Cu2SiS3 (#36), Cr on the Si site
functional: ML-r²SCAN with HSE06 band edges
remark: further charges may be stable
transition level above valence band (+1/0): 0.13 eV